- NbO12Sc6 (No. 148), (21-34) surface: ML-r2SCAN surface formation energy 1.02 J m-2